Neural-network predictions for possibly hypothetical materials (not simulated directly):

With ML-r²SCAN+rVV10, we obtain for Zn0.76Ti0.13In0.11O1.19 glass (remark: a learned potential made the glass) an average cation coordination of 4.47.